A machine-learned model estimated all of the following values to approximate the stated functional; they are not calculations or measurements. Some random noise has been added.

For a system consisting of the In_Ge substitutional defect at the interface between Ni2Si (Co2Si type) and Ge(111) (remark: an idealized interface), the surrogate r2SCAN best-site segregation energy (interface minus semiconductor interior) is -1.0 eV.
What does surrogate HSE06 give for the binding energy (drop in energy from two distant neutral defects to one neutral pair) of Ge containing interstitial Li and one Be atom in place of a host Ge atom as nearest neighbours? 1.4 eV.
When orthorhombic Si2N2O containing substitutional F on the O site and substitutional Cr on the Si site as nearest neighbours (remark: all defects neutral) is treated with surrogate HSE06, the defect-defect binding energy is 4.8 eV.
Question: For substitutional Pd on the Ge site paired with Hf occupying one Si site at nearest-neighbour distance in SiGe, ordered as zinc blende (the real alloy is random) (remark: all defects neutral), what is the binding energy in surrogate HSE06? Answer: 1.5 eV.
